Ni5Al6 (Immm) / ML-r2SCAN meta-GGA / minimum unscreened plasma energy over polarizations: 4.5 eV
BaNi₅B₂ (Immm) / ML-r2SCAN meta-GGA / minimum unscreened plasma energy over polarizations: 2.8 eV